Throughout this document, values are a machine-learned model's estimates of what the named functional would produce, not calculations or measurements. Some random noise has been added.

With ML-estimated HSE06, the binding energy for the 1NN complex of Cl at an interstitial site with the Cl interstitial in Si (remark: all defects neutral) is 0.3 eV.
Result for Ag(001) in contact with anti-rutile-type Ti2N(101) across an interface containing Cl at a coverage of 0.20 ML (remark: not checked against measurements), ML-estimated r2SCAN level, work of separation: about 0.95 J/m².
Result for Be substituting for Ge at the boundary between Ge(110) and a film of Hf2Au (relaxed from COD 1510176) (remark: an idealized interface), ML-estimated r2SCAN level, segregation energy (dopant energy at the best interface site minus that inside the semiconductor): -0.6 eV.
With exchange and correlation described by ML-estimated r2SCAN, the work of separation (relaxed, with the impurity staying on whichever surface gives the lower energy) for Bi(0001) in contact with MgB-ended aluminium diboride-type MgB2(10-14) across an interface containing C at an areal density of 11.7 nm^-2 (remark: not checked against measurements) is 0.3 J/m².
With ML-estimated r2SCAN, the interface segregation energy (referenced to the dopant inside the semiconductor, negative if the best interface site attracts it) for the H_i defect where TiPt3 (relaxed from COD 1539263) meets Si(110) (remark: an idealized interface) is -0.66 eV.
